# A fitted model's guesses for real and hypothetical materials

| Formula | Symmetry | Case | Functional | Remark | Result |
|---|---|---|---|---|---|
| WO3 (001) covered by SrWO4 (001) | - | - | ML-r2SCAN+rVV10 | this method failed a lab check | ideal work of separation 0.54 J/m^2 |
| ScHS | P2_1/c | - | ML-vdW-DF-cx | - | formation energy from the elements -1.41 eV atom⁻¹ |
| CaHfO3/LaAl0.25Y0.75O3 interface grown on SrTiO3(001) | - | - | an ML model of a dielectric-dependent hybrid + spin-orbit coupling | this method failed a lab check | valence band offset of CaHfO3 with respect to LaAl0.25Y0.75O3 -0.49 eV |
| In2Pt4Ca | I4/mcm | - | ML-r2SCAN meta-GGA | - | plasma energy ħω_p 4.41 eV |
| Sc6CSe5 | Imm2 | - | ML-r2SCAN meta-GGA | - | formation energy from the elements -1.67 eV atom⁻¹ |
| Ta6W5Cr | Immm | - | ML-DFT (PBEsol) | - | bulk resistivity at room temperature 14.2 uOhm cm |
| Ca9NbCo3Se3Br25 | R-3m | - | ML-r2SCAN+rVV10 | - | effective mass of electrons 7.3 mₑ |
| DyCu2Rh3 | P-3m1 | - | ML-r2SCAN meta-GGA | - | bulk resistivity at room temperature 23.8 uOhm cm |
| interface between SiIr and ZrO2 | - | - | ML-r2SCAN meta-GGA | a learned potential made the glass; this method failed a lab check | gate electrode EWF 4.12 eV |
| (0001) ZnPdY surface | P6_3/mmc | - | ML-r2SCAN meta-GGA | - | work function φ 2.84 eV |
| Ti4Co2Ga5 | P2/m | - | ML-r2SCAN meta-GGA | - | compression modulus 127 GPa |
| InGaAs (56.25% In)/In0.375Al0.625As0.75P0.25 interface grown on InP(110) | - | - | ML-HSE06 + spin-orbit coupling | this method failed a lab check | conduction band offset of In0.375Al0.625As0.75P0.25 with respect to In0.5625Ga0.4375As 0.70 eV |
| (100) CdBi2O4 surface | P4_2/mbc | - | ML-r2SCAN meta-GGA | - | E_vac − E_VBM 5.86 eV |
| Nb3GaMg | C2/m | - | ML-r2SCAN meta-GGA | - | compression modulus 128 GPa |
| Pt(Ba) alloy at 550 K | - | - | ML-r2SCAN meta-GGA | - | segregation free energy at grain boundaries (ΔF_seg) -1.98 eV |
| CsRbNaAs | P1 | - | ML-r2SCAN+rVV10 | - | effective mass of electrons 0.196 mₑ |
| C12P10Br2N2Zn | P-1 | - | ML-r2SCAN+rVV10 | - | effective mass of electrons 2.62 mₑ |
| Ca7Zn3O10 | P4/mmm | - | ML-HSE06 hybrid DFT | - | estimated band-gap energy 2.44 eV |
| LiAlSi | P4/nmm | (001) surface | ML-RPBE | - | adsorption energy of atomic hydrogen at the GGA-RPBE level 0.48 eV |
| LuCuCd2P4 | R3m | - | ML-r2SCAN+rVV10 | - | estimated band-gap energy 0.00 eV |
| non-crystalline Fe69Si7B24 (at.%) | - | - | ML-r2SCAN meta-GGA | a learned potential made the glass | density (d) 7.01 g cm⁻³ |
| Cd2AsBP4 | I-4 | Ge on As's site | ML-r2SCAN with HSE06 band edges | further charges may be stable | (+/0) thermodynamic transition level above the valence band edge 0.11 eV |
| CaZn2As2 (0001) covered by Pt2Ge3 (001) | - | - | ML-r2SCAN+rVV10 with HSE06 band edges | this method failed a lab check | Schottky barrier Φ_n 0.95 eV |
| InAs/In0.25Ga0.75As0.25Sb0.75 interface grown on InP(001) | - | - | ML-HSE06 + spin-orbit coupling | this method failed a lab check | valence band offset of InAs with respect to In0.25Ga0.75As0.25Sb0.75 -0.59 eV |
| amorphous SiO2/HfO2 interface modified by an oxide layer of 75 at.% P and 25 at.% V on a cation basis | - | - | ML-r2SCAN meta-GGA | a learned potential made the glass; this method failed a lab check; the HfO2 is largely crystalline | threshold voltage shift -0.457 V |
| Mg4Zr5 | P6_3/mcm | neutral Zr-site vacancy, μ_Zr at the Zr-rich limit | ML-r2SCAN meta-GGA | - | defect formation energy 1.87 eV |
| Pb (001) coating on LiTaO3 (11−20) | - | - | ML-r2SCAN+rVV10 | this method failed a lab check | ideal work of separation 0.37 J/m^2 |
| interface between Ti3Ga and Al2O3 | - | - | ML-r2SCAN meta-GGA | a learned potential made the glass | work per unit area to separate the interface without relaxation 2.59 J/m^2 |
| KPAt6 | F-43m | - | ML-r2SCAN+rVV10 | - | effective mass of holes 0.82 mₑ |
| Pd2Ni9P | P4/mmm | - | ML-r2SCAN meta-GGA | - | plasma energy ħω_p 3.98 eV |
| Zn2BaF6 | C2/m | - | ML-r2SCAN meta-GGA | without LO-TO splitting | ω_max(Γ) 462 cm⁻¹ |
| N0.6B0.4O2.1/4H-SiC stack | - | - | ML-r2SCAN with hybrid band edges | a learned potential made the glass; this method failed a lab check | electron injection barrier 2.22 eV |